Approximate values from a learned model.

compound	method	remark	ideal work of separation (W_sep) [J/m^2]
W(110) on SnO2(101) (rutile structure)	ML-r2SCAN+rVV10	this method failed a lab check	3.67